Estimates for ideal, clean interfaces

formula	theory	remark	ideal work of separation [J/m^2]
film of cubic ZnAl2O4 (110) on orthorhombic SrZrO3 (001)	ML-predicted r2SCAN+rVV10	-	2.8
Fm-3m TiC(100) on P42/mnm Bi2MgO6(100)	ML-predicted r2SCAN+rVV10	this method failed a lab check: work of separation	3.4
film of bcc Li (111) on hexagonal Dy (0001)	ML-predicted r2SCAN+rVV10	-	1.4
film of hexagonal CdSe (11-20) on rhombohedral ZnCO3 (10-14)	ML-predicted r2SCAN+rVV10	-	0.3
Im-3m V(110) on P41212 SiO2(100)	ML-predicted r2SCAN+rVV10	this method failed a lab check: work of separation	3.1
film of tetragonal TiSb2 (101) on body-centered tetragonal In (101)	ML-predicted r2SCAN+rVV10	-	1.2
Cmcm Hf3AlN(001) on Fd-3m LaPt2(110)	ML-predicted r2SCAN+rVV10	-	3.4
film of cubic MgSe (100) on orthorhombic Na3AgO2 (001)	ML-predicted r2SCAN+rVV10	-	0.5
film of L10 NbIr (101) on α-Li3N (11-20)	ML-predicted r2SCAN+rVV10	this method failed a lab check: work of separation	2.7
film of monoclinic Y2Si2O7 (010) on cubic ZrO2 (111)	ML-predicted r2SCAN+rVV10	-	1.2
film of cubic MgAu (111) on tetragonal SnO2 (110)	ML-predicted r2SCAN+rVV10	this method failed a lab check: work of separation	1.8
film of tetragonal Ga2AsP (112) [zincblende (110)] on zircon-type HfSiO4 (101)	ML-predicted r2SCAN+rVV10	-	0.6
Fm-3m Ca(110) on Pnma Pd3B(001)	ML-predicted r2SCAN+rVV10	-	2.8
film of tetragonal Mo5Si3 (110) on bcc Na (110)	ML-predicted r2SCAN+rVV10	-	1.5
Cu (001) bonded to TiAl-terminated Ti3AlC (001) (antiperovskite type)	ML-predicted r2SCAN+rVV10	this method has passed no lab check, and failed one on pairs that react	3.1
film of tetragonal BiOI (001) on orthorhombic Sb2Se3 (101)	ML-predicted r2SCAN+rVV10	-	0.2